Values estimated by a neural network for known or invented materials.

Calculations on Cu migration by the vacancy mechanism in Cu2ZnTeS4 (space group I-4) (charge: 1, path: the easiest) with ML-HSE06 on a learned potential's paths yield a migration barrier of 0.80 eV.

With ML-r2SCAN on a learned potential's paths, we obtain for calcium interstitial migration in scheelite CaO₄W (ion charge: 2, path: the easiest) a migration barrier of 0.48 eV.